The numbers that follow are not calculations or measurements: all are machine-learned estimates of what the specified method would give. Some random noise has been added.

At the surrogate HSE06 level, the pair binding strength (energy by which the neutral pair lies below its separate neutral constituents) for substitutional B on the Ge site and the Pt_Ge substitutional defect on neighbouring sites in SiGe (F-43m) is about -0.3 eV.
The binding energy for the nearest-neighbour configuration of the Ti_Ga substitutional defect and a single O vacancy in Ga2O3 (remark: all defects neutral), according to surrogate HSE06, is about -0.66 eV.
The value we adopt for the surrogate HSE06 neutral-pair binding energy of the first-neighbour pair formed by the B interstitial and Ta occupying one Si site in SiGe is about 1.9 eV.
The total association energy (energy released when the vacancy and all dopants come together, all species neutral) that surrogate HSE06 assigns to a single GaSb2V defect in germanium is about 3.5 eV.
Surrogate r2SCAN predicts the relaxed work of adhesion for the Co(0001)/zircon-type ZrSiO4(100) boundary decorated with B at 6.3 atoms per nm² (remark: not checked against measurements) to be about 1.09 J/m².
Our surrogate r2SCAN estimate of the work of separation (relaxed, with the impurity staying on whichever surface gives the lower energy) for an overlayer of In(101) on ZrC(001) (rock salt structure) with 6.3 atoms of S per square nanometre at the buried interface (remark: not checked against measurements) is 0.26 J/m².
As for the Bi-on-Se substitution immediately neighbouring the Se vacancy in bulk 2H-WSe2, the neutral binding energy (referenced to the two isolated neutral defects, positive if pairing is favoured) with surrogate HSE06 comes out at 0.3 eV.
The value we adopt for the surrogate HSE06 pair binding energy (neutral charge states, negative if unbound) of a single Zn interstitial with Cl substituting for O as its nearest neighbour in Sc2O3 is about -0.39 eV.
The surrogate HSE06 number for the incremental interstitial binding energy of a vacancy with three C on neighbouring lattice sites in Si with interstitial Mo attached (remark: all defects neutral) is 3.7 eV.
With surrogate r2SCAN+rVV10, the relaxed work of adhesion for Au(001) bonded to V-ended aluminium diboride-type VB2(0001) with an amount of N equivalent to 1.00 ML in between (remark: this method has passed no lab check, and failed one on pairs that react) is 1.3 J/m².
For a system consisting of Cd(0001) on ZrO2(100) (polar orthorhombic hafnia structure) with F at 0.80 monolayer coverage where the two meet (remark: not checked against measurements), the surrogate r2SCAN relaxed work of adhesion is about 1.3 J/m2.
Estimated relaxed work of adhesion for Pd(111)/HfO2(111) (baddeleyite structure) with 14.4 atoms/nm² of B between film and substrate (remark: not checked against measurements) (surrogate r2SCAN): 0.9 J/m².
Question: For Ge containing an interstitial N atom attached to a vacancy with four Sn on neighbouring lattice sites, what is the neutral-interstitial binding energy in surrogate HSE06? Answer: 2.8 eV.
Surrogate HSE06 puts the pair dissociation energy (energy needed to split the neutral pair into isolated neutral defects) for SiGe (F-43m) containing the Sr_Ge substitutional defect and a single Ta interstitial as nearest neighbours at 2.5 eV.
The surrogate r2SCAN result for the interfacial segregation energy of interstitial O at the Ir (fcc)/Si(111) interface (remark: an idealized interface) is -0.3 eV.
Our surrogate r2SCAN estimate of the interfacial segregation energy (energy at the preferred interface site, taking the semiconductor interior as zero) for substitutional P on the Ge site at the interface of ZrPt3 (relaxed from COD 1522858) on Ge(110) (remark: an idealized interface) is about -1.4 eV.
When a vacant site bordered by one Be and three Sn in substitutional positions in germanium (remark: all defects neutral) is treated with surrogate HSE06, the cumulative binding energy is about 2.7 eV.
If surrogate r2SCAN is used for one C atom in an interstitial position at the buried interface of Sb-covered Si(111) (remark: an idealized interface), the resulting segregation energy per dopant atom is -1.42 eV.
